In₀.₃₇₅Al₀.₂₅Ga₀.₃₇₅As₀.₅Sb₀.₅–InAs heterointerface, strained to InAs (001) | ML-HSE06 with spin–orbit coupling | predicted second layer's gap 0.288 eV
Al₀.₉₃₇₅Ga₀.₀₆₂₅As₀.₅P₀.₅–GaP₀.₅₆₂₅As₀.₄₃₇₅ heterointerface, strained to GaAs (001) | ML-HSE06 with spin–orbit coupling | predicted second layer's gap 1.72 eV
Zn₀.₆₂₅Mg₀.₃₇₅S₀.₆₈₇₅Te₀.₃₁₂₅–In₀.₇₅Al₀.₂₅As₀.₅P₀.₅ heterointerface, strained to InP (001) | ML-HSE06 with spin–orbit coupling | predicted second layer's gap 1.38 eV
GaAs₀.₄₃₇₅P₀.₀₆₂₅Sb₀.₅–Al₀.₃₁₂₅Ga₀.₆₈₇₅As₀.₈₁₂₅Sb₀.₁₈₇₅ heterointerface, strained to Si (001) | ML-HSE06 with spin–orbit coupling | predicted second layer's gap 1.06 eV